NiH2P2O6·6H2O in P21/c was studied in ML-r²SCAN+U shifted to the HSE06 gap, where its birefringence at long wavelengths equals 0.03.

calcium pyrotantalate in Imma was studied in ML-r²SCAN shifted to the HSE06 gap, where its birefringence at long wavelengths equals 0.026.

Sr5Te7 in P-1 was studied in ML-r²SCAN+rVV10 shifted to the HSE06 gap, where its birefringence at long wavelengths equals 0.9.

Within ML-r²SCAN shifted to the HSE06 gap, BaO21Rb2Ta6Te2 in P-1 is found to have a birefringence at long wavelengths of 0.07.

Within ML-r²SCAN shifted to the HSE06 gap, sodium tetrafluoroaurate in Pnna is found to have a birefringence at long wavelengths of 0.14.

Within ML-r²SCAN+U shifted to the HSE06 gap, F8I4SbV2Y in R-3 is found to have a birefringence at long wavelengths of 0.11.

Within ML-r²SCAN+rVV10 shifted to the HSE06 gap, As8Gd7S14Sc3Se20 in P-1 is found to have a birefringence at long wavelengths of 0.18.

Within ML-r²SCAN shifted to the HSE06 gap, Fr3KO8Os2 in P21/c is found to have a birefringence at long wavelengths of 0.05.